{"formula": "Cs2CdSnTe4", "sg": "C2/c", "xc": "ML-r²SCAN+rVV10", "remark": "without LO-TO splitting", "highest zone-center phonon frequency [cm-1]": 194}
{"formula": "Ti2AgO6", "sg": "C2/m", "xc": "ML-r²SCAN+rVV10", "plasma frequency [eV]": 1.43}
{"formula": "Y11AgTa4O28 (100) surface", "sg": "P2", "xc": "ML-r²SCAN", "ionization energy [eV]": 5.14}
{"formula": "β-Ba2TiO4 (001) on a rhombohedral Tl2O (0001) substrate", "xc": "ML-r²SCAN+rVV10", "remark": "this method failed a lab check", "work of separation [J/m²]": 0.29}